Estimated by a model fitted to DFT

Formula; Method; Remark; Result
Im-3m Ir3Ge7 (100)/Fm-3m NbN (100); ML-predicted r2SCAN+rVV10; -; ideal work of separation (W_sep) 1.8 J/m²
I41md TaP (101)/P-3m1 PtSe2 (0001); ML-predicted r2SCAN+rVV10; -; ideal work of separation (W_sep) 1.1 J/m²
Fm-3m LuS (100)/P42/nmc ZrO2 (100); ML-predicted r2SCAN+rVV10; this method failed a lab check: work of separation; ideal work of separation (W_sep) 1.4 J/m²
Cmcm BaPd (010)/P42/mnm MgTa2O6 (100); ML-predicted r2SCAN+rVV10; this method failed a lab check: work of separation; ideal work of separation (W_sep) 1 J/m²
Fm-3m Ba2MgWO6 (111)/Pnma SrCO3 (001); ML-predicted r2SCAN+rVV10; -; ideal work of separation (W_sep) 1.6 J/m²
Fd-3m YIr2(110) on I41/amd TiO2(101); ML-predicted r2SCAN+rVV10; this method failed a lab check: work of separation; ideal work of separation (W_sep) 1.9 J/m²
I4/m Nb5Se4 (110)/F-43m BN (110); ML-predicted r2SCAN+rVV10; this method failed a lab check: work of separation; ideal work of separation (W_sep) 0.9 J/m²
Fm-3m NbC (100)/Fd-3m C (111); ML-predicted r2SCAN+rVV10; this method failed a lab check: work of separation; ideal work of separation (W_sep) 3.9 J/m²
Fm-3m CaTe(100) on P42/mnm SnO2(100); ML-predicted r2SCAN+rVV10; -; ideal work of separation (W_sep) 0.6 J/m²
P-31c Ti6O(10-10) on P42/mnm MoO2(001); ML-predicted r2SCAN+rVV10; -; ideal work of separation (W_sep) 4.7 J/m²
Fm-3m Co2FeAl (111)/Pnma PdGe (011); ML-predicted r2SCAN+rVV10; -; ideal work of separation (W_sep) 3.2 J/m²
P4/nmm TaMoN(001) on Pnma TlF3(010); ML-predicted r2SCAN+rVV10; this method failed a lab check: work of separation; ideal work of separation (W_sep) 4.1 J/m²
film of Pb (111) on Si-terminated W5Si3 (110); ML-predicted r2SCAN+rVV10; this method has passed no lab check, and failed one on pairs that react; separation work 1.1 J/m²
Fm-3m TaN (100)/I4/mcm Zr2Ni (110); ML-predicted r2SCAN+rVV10; -; ideal work of separation (W_sep) 3.3 J/m²
F-43m ZnSe (110)/P-4m2 Si3Ge (112) [diamond structure (110)]; ML-predicted r2SCAN+rVV10; -; ideal work of separation (W_sep) 1.9 J/m²
P63/mmc Ru(10-10) on Pnma ThSe2(101); ML-predicted r2SCAN+rVV10; this method failed a lab check: work of separation; ideal work of separation (W_sep) 2.4 J/m²